* interface of Ca0.5Pb0.5ZrO3 with Sr0.5Pb0.5Hf0.25Ti0.75O3, coherently strained to (001)-oriented NdScO3: an ML model of a dielectric-dependent hybrid with spin–orbit coupling (remark: this method failed a lab check) ΔEc (Sr0.5Pb0.5Hf0.25Ti0.75O3 relative to Ca0.5Pb0.5ZrO3) -1.83 eV
* amorphous B0.7Hf0.3O1N0.43 on Si: ML-r²SCAN with hybrid band edges (remark: a learned potential made the glass; this method failed a lab check) electron tunneling barrier 2.09 eV
* Cu3ErO8Pb2Sr2 in P4/mmm, #123: ML-r2SCAN hole effective mass mh* 0.60 m₀
* Co2FeMnP2 in C2, #5: ML-r²SCAN+rVV10 plasma frequency 1.59 eV
* BaNi deposited on amorphous ZrO2, with 7 interfacial O atoms per nm²: ML-r2SCAN (remark: a learned potential made the glass; this method failed a lab check) effective work function (EWF) 3.59 eV
* indium tantalum gallium oxide glass (In0.59Ta0.3Ga0.11O1.8): ML-r²SCAN+rVV10 (remark: a learned potential made the glass) ρ 7.21 g/cm^3
* In0.4375Al0.5625Sb/CdTe on GaSb(001): ML-HSE06 with spin–orbit coupling (remark: this method failed a lab check) ΔEc (CdTe relative to In0.4375Al0.5625Sb) -0.40 eV
* monoclinic LuTaO4(010) with a bcc Na(110) overlayer: ML-r²SCAN+rVV10 (remark: this method failed a lab check) work per unit area to separate the interface into two free surfaces 0.49 J m⁻²